Surrogate-model predictions

According to ML-r2SCAN, diffusing Mn interstitials in the +3 charge state in 3C-SiC has a migration barrier of 3.23 eV. At the ML-predicted r2SCAN level, vacancy-mediated Na_Si (V_Si partner) in NiSi [Pnma] (orthorhombic) shows a rate-limiting migration barrier of 2.15 eV.